# Values estimated by a neural network for known or invented materials (not calculations)

With ML-r2SCAN+rVV10, we obtain for Ge4H9C2S3N3 [P63/m] an electron band mass of 0.76 m_e.

With ML-r2SCAN+rVV10, we obtain for Al2CoSe4 [I-4] an electron band mass of 4.9 m_e.

Calculations on ZrMg4N4 [P-1] with ML-r2SCAN yield an electron band mass of 0.34 m_e.

Calculations on Zn2HgMgTe4 [I-42m] with ML-r2SCAN+rVV10 yield an electron band mass of 0.121 m_e.

Calculations on InNb3Ba6H6O12 [C2/m] with ML-r2SCAN yield an electron band mass of 2.35 m_e.

With ML-r2SCAN+rVV10, we obtain for C5H5Br2Ru [C2/c] an electron band mass of 8.2 m_e.

Calculations on Ag2Ba3Cu2Sb2S10 [C2/m] with ML-r2SCAN+rVV10 yield an electron band mass of 0.92 m_e.

Calculations on ZnTeAs2O6 [Pm] with ML-r2SCAN yield an electron band mass of 1.06 m_e.

With ML-r2SCAN+rVV10, we obtain for Sn3In2Cd3RbCl15 [P21/m] an electron band mass of 0.94 m_e.

Calculations on MoSnSrO6 [P-31c] with ML-r2SCAN+U yield an electron band mass of 1.00 m_e.

Calculations on SrTb4GaSbPt2S13 [Cm] with ML-r2SCAN yield an electron band mass of 0.88 m_e.

Calculations on MnSn2F8 [C2/m] with ML-r2SCAN+rVV10 yield an electron band mass of 0.95 m_e.

Calculations on CaN2H6Cl2 [C2/m] with ML-r2SCAN+rVV10 yield an electron band mass of 0.48 m_e.

With ML-r2SCAN+rVV10, we obtain for C5H4OS3 [P21/c] an electron band mass of 4.0 m_e.

With ML-r2SCAN+U, we obtain for ScMnMgO4 [P212121] an electron band mass of 3.9 m_e.

With ML-r2SCAN, we obtain for Pb2SnO4 [P42/mbc] an electron band mass of 0.43 m_e.